Estimates, from a fitted model

# ML-estimated band gap [electron volts]; ML-estimated formation enthalpy [eV/at.]; ML-estimated melting point [K]
TmAg0.96Cu0.04S2, 2.43 -1.5 1438
PtSm2SrO5, 2.87 -3.0 2348
BiSe0.5S0.5I, 1.36 -0.38 800
AgIn$_{0.9}$V$_{0.1}$O$_2$, 2.77 -1.3 1582
Ta$_{0.7}$Nb$_{0.3}$Cl$_3$O, 3.17 -1.9 602
GeC, 2.58 0.12 2030
ZnS$_{0.08}$O$_{0.92}$, 2.98 -1.8 1949
Cu$_{0.5}$Ge$_{0.94}$Ba$_{0.06}$Pb$_{1.75}$S$_4$, 1.61 -0.53 1049
Sr$_{0.6}$Ca$_{1.4}$LaSbO$_6$, 4.17 -3.0 2195
GaMg$_4$LiSe$_6$, 3.29 -1.3 1355
RbSbWO6, 3.33 -2.0 1509
NdAsCo$_2$O$_6$, 2.65 -2.1 1688
Cs$_2$SnBr$_{3.8}$Cl$_{2.2}$, 3.47 -1.6 786
P2$_1$/c Na$_3$DyBr$_6$, 4.91 -2.0 852
P6$_3$mc Co$_{0.85}$Ni$_{0.15}$O, 3.06 -1.3 1797
Al$_{0.2}$Fe$_{1.8}$O$_3$, 2.27 -1.9 1735
Sr0.08Pb0.92Se, 0.36 -0.61 1327
Rb1.8Na1.2Nb2SbSe11, 1.48 -0.77 901
Na$_{0.42}$Rb$_{0.58}$PSe$_2$, 2.04 -0.65 696
AlTi$_{0.06}$Cr$_{4.94}$S$_8$, 0.95 -1.0 1585
CdNa$_2$BaSb$_2$, 0.59 -0.68 1103
Pnma Na0.3K0.7CdAs, 0.55 -0.49 1106
Ba$_{1.9}$Ca$_{0.1}$YInTe$_5$, 1.34 -1.5 1378
KAg2Sb0.97As0.03S4, 2.22 -0.46 895
C2/c Co$_2$KCu$_3$O$_6$, 1.18 -1.1 1377
C2/m Cr0.92Sr0.08Cl3, 2.35 -1.5 807
Zn$_{0.25}$Ca$_{0.75}$O, 5.10 -2.9 2250
Fm$\bar{3}$m InNa$_2$Cl$_6$, 4.17 -1.6 667
Cd3(TeI)2, 2.35 -0.58 961
Tl$_2$Hg$_3$Sn$_2$S$_8$, 2.12 -0.39 827
Amm2 Sm4Te3O4, 1.48 -2.8 1858
Ba$_{0.06}$Sr$_{1.94}$WO$_5$, 3.98 -2.9 1962